Learned estimates of DFT results for possibly hypothetical materials (not calculations)

According to ML-r²SCAN+rVV10, triclinic C18H22Cl4N6O4Pt [P-1, no. 2] has a hole effective mass mh* of 11.7 m₀. According to ML-r²SCAN+rVV10, monoclinic As4O8 [C2/c, no. 15] has a hole effective mass mh* of 1.81 m₀. According to ML-r²SCAN+rVV10, monoclinic CsRbAgP [P21/m, no. 11] has a hole effective mass mh* of 2.67 m₀. At the ML-r²SCAN level, monoclinic ordered Ti0.1Zr0.9O2 [C2/m, no. 12] shows a hole effective mass mh* of 2.80 m₀. According to ML-r²SCAN+rVV10, orthorhombic RbYHgTe3 [Cmcm, no. 63] has a hole effective mass mh* of 0.45 m₀. According to ML-r²SCAN+rVV10, averaged at 300 K, trigonal Cs3ScV2O8 [P-3m1, no. 164] has an average effective mass of holes of 3.9 m₀. According to ML-r²SCAN+rVV10, monoclinic Mg2CdAg6Br12 [P21, no. 4] has a hole effective mass mh* of 2.16 m₀. At the ML-r²SCAN+U level, tetragonal CuTiWO6 [P42nm, no. 102] shows a hole effective mass mh* of 3.10 m₀.